# Values estimated by a neural network for known or invented materials (not simulated directly)

monoclinic La₂NbRu₃PtRh (C2/c) was studied in ML-r2SCAN meta-GGA, where its bulk modulus B equals 153 GPa.